Machine-learning estimates for possibly hypothetical materials (not simulated directly).

| Crystal | Space group | Case | Method | Remark | Result |
|---|---|---|---|---|---|
| HfPtRhSc | F-43m, no. 216 | - | ML-r2SCAN | - | formation energy -1.1 eV per atom |
| Pm-3m NdHg(100)/Pnma cesium lead bromide (010) interface, coincidence cell 2 | - | - | ML-r²SCAN+rVV10 | this method failed a lab check | work per unit area to separate the interface into two free surfaces 1.7 J m⁻² |
| Li6MnO4 | P42/nmc | - | ML-r2SCAN | - | average electron effective mass 0.7 m0 |
| B2O3 | Cmc2_1, no. 36 | H(i) center, defect formation energy minimized over growth conditions | ML-r²SCAN with HSE06 band edges | further charges may be stable | formation energy (EF = Eg/2) 2.7 eV |
| As4Mg2SiSn | I-4, no. 82 | Ga(Sn) center | ML-HSE06 | further charges may be stable | (+/0) thermodynamic transition level above the valence band edge 0.1 eV |
| CrLi2O4 | Fd-3m, no. 227 | oxygen hopping between interstitial positions, ion charge: -2, path: the easiest | ML-HSE06 on a learned potential's paths | - | migration barrier Em 0.5 eV |
| boron arsenide (001)/Nb3Ga interface | - | - | ML-r2SCAN | - | specific interfacial energy 0.7 J m⁻² |
| Al2CoSi | Pna2_1, no. 33 | - | ML-r²SCAN, quasi-harmonic to first order | - | average linear CTE at 300 K (r2SCAN) 10 ×10⁻⁶ K⁻¹ |
| AlGe5Re3Ti | Im-3, no. 204 | - | ML-r2SCAN | - | plasma frequency ωp 2.0 eV |
| GaLa2Si3 | Pmm2, no. 25 | - | ML-r2SCAN | - | predicted band gap 0.0 eV |
| AsHg2O7V | Cm, no. 8 | vanadium diffusion via vacancies, ion charge: 2, path: the easiest | ML-HSE06 on a learned potential's paths | - | migration barrier Em 1.8 eV |
| indium(101) on rutile-type germanium dioxide (100) | - | - | ML-r²SCAN+rVV10 | this method failed a lab check | reversible work per unit area to separate the interface into two free surfaces 0.5 J m⁻² |